Estimated by a model fitted to DFT

| Crystal | Method | Remark | Result |
|---|---|---|---|
| Fm-3m Ni(100) on Ibam Ba2ZnSb2(010) | ML-r²SCAN+rVV10 | this method failed a lab check: work of separation | work of separation (WoS) 1.79 J m-2 |
| Ga4GeO8(001) covered by Ti2AlN(0001) | ML-r²SCAN+rVV10 | this method failed a lab check: work of separation | work of separation (WoS) 4.2 J m-2 |
| BaHI(001) covered by Nb3Se4(11-20) | ML-r²SCAN+rVV10 | this method failed a lab check: work of separation | work of separation (WoS) 0.16 J m-2 |
| LaCuO2(01-12) covered by Mn2Au(110) | ML-r²SCAN+rVV10 | this method failed a lab check: work of separation | work of separation (WoS) 1.18 J m-2 |
| I4/mmm Mn2Au(001) on P6/mmm YSi2(10-11) | ML-r²SCAN+rVV10 | - | work of separation (WoS) 2.59 J m-2 |
| Fd-3m LaMg2(111) on Pm-3m MgAu(111) | ML-r²SCAN+rVV10 | - | work of separation (WoS) 2.33 J m-2 |
| TaBO4(110) covered by La2Si2O7(001) | ML-r²SCAN+rVV10 | - | work of separation (WoS) 1.46 J m-2 |
| Ca(111)–Mo-terminated Mo2B(001) interface | ML-r²SCAN+rVV10 | this method has passed no lab check, and failed one on pairs that react | interfacial cleavage energy 2.26 J m-2 |
| Bi2Te2Se(0001) covered by Re(0001) | ML-r²SCAN+rVV10 | this method failed a lab check: work of separation | work of separation (WoS) 1.47 J m-2 |
| GaP(110) covered by CdCl2(0001) | ML-r²SCAN+rVV10 | - | work of separation (WoS) 0.17 J m-2 |
| Zr3AlN(010) covered by Tb(10-11) | ML-r²SCAN+rVV10 | - | work of separation (WoS) 2.96 J m-2 |
| Ta(100) covered by SrPd5(10-10) | ML-r²SCAN+rVV10 | - | work of separation (WoS) 5.37 J m-2 |
| TiSi2(001) [Fddd] covered by PdAs2(111) | ML-r²SCAN+rVV10 | - | work of separation (WoS) 2.73 J m-2 |
| BaMoO4(101) covered by TaVO5(101) | ML-r²SCAN+rVV10 | - | work of separation (WoS) 0.36 J m-2 |
| CoAl(110) covered by Co2MnAl(111) | ML-r²SCAN+rVV10 | - | work of separation (WoS) 4.23 J m-2 |
| NbSi2(0001) covered by FeNi3(111) | ML-r²SCAN+rVV10 | - | work of separation (WoS) 4.35 J m-2 |
| YGe3(001) covered by Ru5Si3(010) | ML-r²SCAN+rVV10 | - | work of separation (WoS) 3.05 J m-2 |
| rhombohedral GeTe(11-20) covered by ScNi2(110) | ML-r²SCAN+rVV10 | this method failed a lab check: work of separation | work of separation (WoS) 2.76 J m-2 |
| Co2Al9(001) covered by Al(100) | ML-r²SCAN+rVV10 | - | work of separation (WoS) 2.69 J m-2 |
| Fm-3m HfO2(111) on P4/nmm BaHCl(001) | ML-r²SCAN+rVV10 | - | work of separation (WoS) 0.57 J m-2 |
| Pt3Sn(111)–β-gallia-type Al2O3(100) interface | ML-r²SCAN+rVV10 | this method failed a lab check: a work of adhesion's change between two substrates | interfacial cleavage energy 0.6 J m-2 |
| TiW(110) [bcc (110)] covered by Hf2Si(001) | ML-r²SCAN+rVV10 | - | work of separation (WoS) 4.08 J m-2 |
| YbPd(110) covered by ZrRh3(111) | ML-r²SCAN+rVV10 | - | work of separation (WoS) 3.14 J m-2 |
| P42/mnm CrO2(101) on P63/mmc Tm(10-10) | ML-r²SCAN+rVV10 | - | work of separation (WoS) 5.05 J m-2 |
| I41md TaP(001) on Cmcm CaSO4(010) | ML-r²SCAN+rVV10 | this method failed a lab check: work of separation | work of separation (WoS) 0.87 J m-2 |
| TmIn3(111) covered by YGa2(0001) | ML-r²SCAN+rVV10 | - | work of separation (WoS) 2.11 J m-2 |
| P-4m2 AlInP2(100) [zincblende (110)] on Fm-3m LiBr(100) | ML-r²SCAN+rVV10 | - | work of separation (WoS) 0.45 J m-2 |
| tetragonal GeO2(110) covered by CaTi2O4(010) | ML-r²SCAN+rVV10 | this method failed a lab check: work of separation | work of separation (WoS) 1.89 J m-2 |
| I41/amd YSi2(001) on Pm-3m TiTc(100) | ML-r²SCAN+rVV10 | - | work of separation (WoS) 4.68 J m-2 |
| RuAl(100) covered by V2C(010) | ML-r²SCAN+rVV10 | - | work of separation (WoS) 5.63 J m-2 |
| hexagonal BN(0001) covered by ZrSiS(001) | ML-r²SCAN+rVV10 | this method failed a lab check: work of separation | work of separation (WoS) 0.35 J m-2 |
| P63/mmc Zr(10-10) on Immm Na2PtO2(011) | ML-r²SCAN+rVV10 | this method failed a lab check: work of separation | work of separation (WoS) 2.1 J m-2 |